A fitted model's guesses (not first-principles results):

Q: What does ML-r2SCAN give for HfCu2Sn2 (I4/mmm)?
A: The reflectivity at the bottom of the spectral dip is 51.6 %.

Q: What does ML-r2SCAN give for Ba5Zn5Mg (P-6m2)?
A: The reflectivity at the bottom of the spectral dip is 44.0 %.

Task: estimate the ML-r2SCAN result for Cu2Co4AuSb3 (P-4m2).
Answer: reflectivity at the bottom of the spectral dip 43.2 %

Task: estimate the ML-r2SCAN result for VRh8 (I4/mmm).
Answer: reflectivity at the bottom of the spectral dip 74.1 %